Surrogate-model predictions

- Ce(111) on Ti-ended Ti₅Si₃(101̄1): ML-predicted r²SCAN+rVV10 (remark: this method has passed no lab check, and failed one on pairs that react) W_sep 2.8 J/m2
- hexagonal MoS₂(0001)/CdF₂(110): ML-predicted r²SCAN+rVV10 W_sep 0.3 J/m2
- ZnTe(110)/RbTmO₂(0001): ML-predicted r²SCAN+rVV10 W_sep 0.2 J/m2
- P63mc BeO(10-10) on Pmmm KAuO2(010): ML-predicted r²SCAN+rVV10 W_sep 0.3 J/m2
- Pnma PtGe(011) on Pnma Co2Si(100): ML-predicted r²SCAN+rVV10 W_sep 3.3 J/m2
- Bi₂Ru₂O₇(110)/TiRe(110): ML-predicted r²SCAN+rVV10 W_sep 4.2 J/m2
- Cu(110)/PdAs₂(100): ML-predicted r²SCAN+rVV10 W_sep 2.2 J/m2
- LaNi₂(100)/VB(010): ML-predicted r²SCAN+rVV10 W_sep 4 J/m2